# Machine-learning estimates (not calculations)

When CaCuAg3PdCl8 (P4/ncc, no. 130) (T = 300 K) is calculated with ML-r2SCAN, the four phonon percent of heat carrying phonons scattering is 20.2.